Estimates for ideal, clean interfaces

ML-r2SCAN+rVV10 predicts that I-42d CuGaSe2(110) on Fm-3m CaF2(110) has a work of separation of 0.66 J/m².